Estimates, from a fitted model

In what follows, the ML-estimated κ_L of I-42d NaAlS2 is taken as 2.2 W/m·K.
In what follows, the ML-estimated κ_L of P21/c Cs4S14Zn is taken as 1.2 W/m·K.
In what follows, the ML-estimated κ_L of Nb0.86CoSb0.99P0.01 is taken as 4.9 W/m·K.
In what follows, the ML-estimated κ_L of silver tin arsenide (Ag$_3$SnAs$_7$) is taken as 0.9 W/m·K.